Approximate values from a learned model for possibly hypothetical materials

We ran ML-r²SCAN+rVV10 with HSE06 band edges on LuS (100) [Fm-3m] on a Sb2Te3 (0001) [R-3m] substrate (remark: this method failed a lab check) and found that its n-type barrier height is -0.43 eV. We ran ML-DFT (r2SCAN) on Na4Sc4Te7O (space group F-43m) and found that its κL (avg., isotopically pure, 300 K, r2SCAN-BTE) is 0.94 W/(m K). We ran ML-DFT (r2SCAN) on the (110) surface of ThZrTi3V6B22N2 (space group P4/mmm) and found that its surface energy is 2.37 J/m². When the rhodium germanide Rh5Ge2 (space group C2/c, monoclinic) is calculated with ML-DFT (r2SCAN), the shear modulus G is 64 GPa. We ran ML-DFT (r2SCAN) on amorphous Sc67Si33 oxynitride with 12% N (remark: a learned potential made the glass) and found that its per-atom formation energy is -3.15 eV per atom. We ran ML-DFT (r2SCAN) on the (100) face of manganese nickel germanide Mn2NiGe (space group P4/mmm, tetragonal) and found that its vacuum work function is 4.14 eV. When the (211) face of manganese ruthenium germanide Mn2RuGe (space group P4/mmm, tetragonal) is calculated with ML-DFT (r2SCAN), the vacuum work function is 4.25 eV. When a dilute Si impurity in fcc Sn is calculated with ML-DFT (r2SCAN), the solution energy E_sol (elemental solute reference) is 1.03 eV.